Predictions of a model fitted to DFT for real and hypothetical materials (not calculations)

Compound	Symmetry	System	Theory	Remark	Result
triclinic SrSbF7	P-1, #2	-	ML-r2SCAN	-	ε_inf 2.17
hexagonal NiAs (10-10)/rhombohedral RbLaSe2 (10-14) interface	-	-	ML-r²SCAN+rVV10	this method failed a lab check	work per unit area to separate the interface into two free surfaces 0.51 J m⁻²
amorphous Zn83Ge9Sn8 oxide	-	-	ML-r2SCAN	a learned potential made the glass	static dielectric constant ε0 12.6
C13H12F2N4OPb	P-1	-	ML-r²SCAN+rVV10	-	hole effective mass mp* 6.8 m_0
Re/Si (110) contact	-	-	ML-r²SCAN with HSE06 band edges	this method failed a lab check	n-type barrier height 0.46 eV
Hf8AlMo3Ir3Pt	R-3m	(0001) surface	ML-r2SCAN	-	E_surf 2.31 J m⁻²
interface of Ge with SiGe (Ge fraction 0.84375), (110) orientation, at the in-plane lattice constant of Ge	-	-	ML-HSE06 with spin–orbit coupling	this method failed a lab check	conduction band offset ΔEc (positive if lower in Ge) -0.01 eV
orthorhombic CoErB4	Cmmm, #65	-	ML-r2SCAN	-	average linear thermal expansivity at T = 300 K 6.6 ppm/°C
orthorhombic Cd2GeO4	Pnma, #62	-	ML-r2SCAN	-	ε_inf 3.80
triclinic C22H22CoN8O6S2	P-1, #2	carbon vacancy	ML-r²SCAN with HSE06 band edges	further charges may be stable	(0/−1) defect level above the top of the valence band 2.35 eV
monoclinic Al2CaO4	P21/c, #14	-	ML-r²SCAN, quasi-harmonic to first order	-	αV/3 at 300 K (r2SCAN) 8.5 ppm/°C
orthorhombic PbCO3	Pnma, #62	-	ML-r2SCAN	-	ε_inf 3.83
VRh/SiGe (100) contact	-	-	ML-r²SCAN with HSE06 band edges	this method failed a lab check	n-type barrier height 0.70 eV
cubic Hf2Al2O7	Fd-3m, #227	-	ML-r2SCAN	-	hole effective mass mp* 1.52 m_0
TiC/β-Ga2O3 (010) contact	-	-	ML-r²SCAN with HSE06 band edges	this method failed a lab check	n-type barrier height 0.22 eV
K2SrGeO4	I-4	(001) surface, from the bulk band edges	ML-HSE06	-	IP 4.99 eV
monoclinic ZnKCsCl4	Cm, #8	-	ML-r²SCAN+rVV10	-	formation energy -1.97 eV/atom
orthorhombic Sn2PtY3	Pnma, #62	-	ML-r2SCAN	-	formation energy -1.03 eV/atom
C2/c Pd5B2(11-1) on Fm-3m Li2Te(111), fit 2	-	-	ML-r²SCAN+rVV10 with HSE06 band edges	this method failed a lab check	n-type barrier height 1.44 eV
tetragonal Zr2Si	I4/mcm, #140	-	ML-r2SCAN	without LO-TO splitting	highest-frequency Γ mode without LO–TO splitting 352 cm-1
rhombohedral TiHf3Ba4N8	R3m, #160	-	ML-r2SCAN	-	ε_inf 8.5
cubic ordered Cd0.25Zn0.75S	P-43m, #215	substitutional carbon impurity at the sulfur site	ML-r²SCAN with HSE06 band edges	further charges may be stable	(0/−1) defect level above the top of the valence band 1.27 eV
rhombohedral P2Te2O11	R-3m, #166	-	ML-r2SCAN	-	r2SCAN-calculated ε_inf 3.56
(113) tetragonal La6Na2B3Te14 surface	P-4m2, #115	-	ML-r²SCAN+rVV10	-	E_vac − EF 4.20 eV